crystal, symmetry, theory, result
Ga4SiSb2Te, I-42m, ML-HSE06, estimated fundamental gap including spin–orbit effects 0.9 eV
Zr4HAs2N, P-3m1, ML-r2SCAN, average volume per atom 16 Å^3/atom
TaNbMnIr, F-43m, ML-r2SCAN, tensile modulus 227 GPa
NaBaZrF7, Pnma, ML-r2SCAN, vibrational Helmholtz free energy at 1000 K -304 meV/atom